Output of a DFT surrogate for known or invented materials (not simulated directly):

Calculations on Zn5(O2)(PO4)3 (space group P-1) with ML-r2SCAN yield a conduction-band effective mass of 12.4 mₑ.
Calculations on LaTa3O9 (space group P-1) with ML-r2SCAN yield a conduction-band effective mass of 1.07 mₑ.
With ML-r2SCAN+rVV10, we obtain for Cu2CdGe3S8 (space group P2) a conduction-band effective mass of 0.258 mₑ.
With ML-r2SCAN, we obtain for Cu3ZnO4 (space group C222) a conduction-band effective mass of 2.58 mₑ.
Calculations on Rb6MnCl8 (space group Fm-3m) with ML-r2SCAN+U yield a conduction-band effective mass of 0.52 mₑ.
Calculations on Hf2GeO6 (space group I-43m) with ML-r2SCAN+U yield a conduction-band effective mass of 1.19 mₑ.
With ML-r2SCAN+rVV10, we obtain for FrIBr4 (space group I4/mcm) a conduction-band effective mass of 0.96 mₑ.
Calculations on Ca2Y8Mg2Te3O17 (space group C2) with ML-r2SCAN yield a conduction-band effective mass of 1.23 mₑ.
Calculations on La2Zn2GeSb2Cl16 (space group C2) with ML-r2SCAN+rVV10 yield a conduction-band effective mass of 3.8 mₑ.
Calculations on Cs2As3 (space group Fmmm) with ML-r2SCAN+rVV10 yield a conduction-band effective mass of 0.80 mₑ.
Calculations on RaAl2Se4 (space group Cccm) with ML-r2SCAN+rVV10 yield a conduction-band effective mass of 0.44 mₑ.
Calculations on AgZnGaS3 (space group Cm) with ML-HSE06 with spin-orbit coupling where it matters, over all directions yield a conduction-band effective mass of 0.211 mₑ.
Calculations on Li2Mn3WSe2O11 (space group Imm2) with ML-r2SCAN+U yield a conduction-band effective mass of 2.33 mₑ.
With ML-r2SCAN+rVV10, we obtain for CaSr2O3 (space group P-3m1) a conduction-band effective mass of 0.56 mₑ.
Calculations on Li5CrCl8 (space group Cmmm) with ML-r2SCAN+U+rVV10 yield a conduction-band effective mass of 7.8 mₑ.
Calculations on Ba2CuVO4 (space group P21/m) with ML-r2SCAN yield a conduction-band effective mass of 1.49 mₑ.